A fitted model's guesses for real and hypothetical materials (not calculations).

ZnV2Te2O10 [P-1] by ML-r²SCAN+U and HSE06 -> RI 2.28
ZnMn4O5 [I-4] by ML-HSE06, on the structure from r²SCAN+U, of the electrons alone, at long wavelengths -> RI 2.00
CoSr2B6O12 [No. 42] by ML-r²SCAN+U and HSE06 -> RI 1.663
IrP3O9 [No. 2] by ML-r²SCAN -> RI 1.68
FeRh2S4 [Fd-3m] by ML-HSE -> RI 3.61
K3ReO5 [P3121] by ML-HSE -> RI 1.638
calcium silver selenide Ca2Ag2Se3 [No. 12] by ML-r²SCAN and r²SCAN+rVV10 -> RI 2.61
ordered Bi2Te0.5Se2.5 [No. 12] by ML-HSE -> RI 4.46
Li7SbSe2 [No. 139] by ML-HSE -> RI 2.38
Sc2Ca3O5F2 [No. 139] by ML-r²SCAN -> RI 1.83
cesium magnesium iodide CsMg2I5 [No. 11] by ML-r²SCAN, of the electrons alone, at long wavelengths -> RI 1.88
Be4SiO3N2 [No. 119] by ML-HSE -> RI 1.86
cesium zinc phosphide Cs4ZnP2 [No. 166] by ML-HSE -> RI 2.14
Rh2GaAlO6 [P21/c] by ML-HSE06, of the electrons alone, at long wavelengths -> RI 2.34
Sr2YGe2AlO7 [Ima2] by ML-r²SCAN+U and HSE06 -> RI 1.97
ScZrAt4 [No. 85] by ML-HSE06, on the structure from r²SCAN+U, of the electrons alone, at long wavelengths -> RI 2.70
rubidium potassium sulfide RbKS [No. 129] by ML-HSE -> RI 1.75
Ti3Te2Ir2Se3O25 [P-1] by ML-r²SCAN -> RI 2.21
zinc scandium plutonium selenide ZnScPuSe3 [No. 38] by ML-HSE -> RI 3.04
HfVO3 [Pna21] by ML-HSE -> RI 2.21
ScLaNaKSe4 [No. 11] by ML-HSE -> RI 2.30
ordered B2Se0.5S2.5 [No. 59] by ML-HSE -> RI 2.43
La3GeN4F [No. 62] by ML-r²SCAN -> RI 2.52
Tb6ZnSi2S14 [P-1] by ML-HSE -> RI 2.48
manganotantalite (Ta2MnO6) by ML-r²SCAN+U and HSE06 -> RI 2.11
cesium sodium selenide CsNaSe [No. 129] by ML-HSE -> RI 1.92
Sc2Ba2CO7 [No. 123] by ML-HSE -> RI 1.92
SnO5Se [No. 15] by ML-HSE06, of the electrons alone, at long wavelengths -> RI 1.75
Ti3PtO8 [C222] by ML-HSE06, of the electrons alone, at long wavelengths -> RI 2.39
yttrium tungsten oxide Y7W7O30 [No. 148] by ML-PBEsol+U -> RI 2.31
magnesium iron sulfide Mg3FeS4 [No. 156] by ML-r²SCAN and HSE06 -> RI 2.05
Se3SiO8 [No. 65] by ML-r²SCAN, of the electrons alone, at long wavelengths -> RI 1.89